Surrogate-model predictions

rhombohedral PdCoO<sub>2</sub> (0001)/scheelite-type zirconium germanate (001)
functional: surrogate r²SCAN+rVV10
remark: this method failed a lab check: work of separation
ideal work of separation: 2.15 J/m²